ML estimates for known or invented materials (not simulated directly).

Task: estimate the ML-r²SCAN+rVV10 with HSE06 band edges result for Pd(111) on BaSO4(100) (baryte structure).
Answer: barrier height ΦBn 4.0 eV

Q: What does ML-r²SCAN+rVV10 with HSE06 band edges give for the Pd(111)/rock salt-structured SrO(001) interface?
A: The barrier height ΦBn is 2.8 eV.

Q: What does ML-r²SCAN+rVV10 with HSE06 band edges give for Ru(0001) on YAlO3(001) (orthorhombic perovskite structure)?
A: The barrier height ΦBn is 3.5 eV.

Q: What does ML-r²SCAN+rVV10 with HSE06 band edges give for the Ni(111)/fluorite-structured SrF2(110) interface?
A: The barrier height ΦBn is 4.0 eV.

Q: What does ML-r²SCAN+rVV10 with HSE06 band edges give for the CuPd(110)/Al2O3(01−12) (corundum type) interface?
A: The barrier height ΦBn is 4.5 eV.

Task: estimate the ML-r²SCAN+rVV10 with HSE06 band edges result for the V(110)/C(111) (diamond type) interface.
Answer: barrier height ΦBn 4.0 eV

Q: What does ML-r²SCAN+rVV10 with HSE06 band edges give for the Pt(001)/litharge-structured SnO(001) interface?
A: The barrier height ΦBn is 0.0 eV.

Q: What does ML-r²SCAN+rVV10 with HSE06 band edges give for Au(111) on Y2Si2O7(111) (thortveitite structure)?
A: The barrier height ΦBn is 3.4 eV.

Q: What does ML-r²SCAN+rVV10 with HSE06 band edges give for Co(0001) on SiC(11−20) (4H structure)?
A: The barrier height ΦBn is 1.5 eV.

Q: What does ML-r²SCAN+rVV10 with HSE06 band edges give for the Cu(111)/X1 oxyorthosilicate-structured La2SiO5(100) interface?
A: The barrier height ΦBn is 2.9 eV.

Q: What does ML-r²SCAN+rVV10 with HSE06 band edges give for Pb(001) on InTaO4(010) (wolframite structure)?
A: The barrier height ΦBn is 1.9 eV.

Q: What does ML-r²SCAN+rVV10 with HSE06 band edges give for the NiAl(110)/TiO2(110) (rutile type) interface?
A: The barrier height ΦBn is 0.3 eV.

Q: What does ML-r²SCAN+rVV10 with HSE06 band edges give for the Ti(0001)/fluorite-structured CdF2(110) interface?
A: The barrier height ΦBn is 0.1 eV.

Task: estimate the ML-r²SCAN+rVV10 with HSE06 band edges result for K(110) on MgTiO3(10−14) (ilmenite structure).
Answer: barrier height ΦBn 0.5 eV

Q: What does ML-r²SCAN+rVV10 with HSE06 band edges give for the CuPd(110)/spinel-structured ZnAl2O4(001) interface?
A: The barrier height ΦBn is 2.9 eV.

Q: What does ML-r²SCAN+rVV10 with HSE06 band edges give for the Pb(111)/baryte-structured BaSO4(100) interface?
A: The barrier height ΦBn is 3.0 eV.